Machine-learning estimates, not calculations

Formula & Functional & Work of separation [J/m²] \\
\hline
Fm-3m Ir(100) on I4/mmm Pa(110) & ML-predicted r2SCAN+rVV10 & 6.55 \\
P21/c LaTaO4(001) on R-3m CaCN2(01-12) & ML-predicted r2SCAN+rVV10 & 1.31 \\
P63/mcm Zr5Al3C(10-10) on P63/mcm Zr5Si3(10-10) & ML-predicted r2SCAN+rVV10 & 4.15 \\
FePt(101)/NbAu$_{2}$(10$\bar{1}$0) interface & ML-predicted r2SCAN+rVV10 & 5.09 \\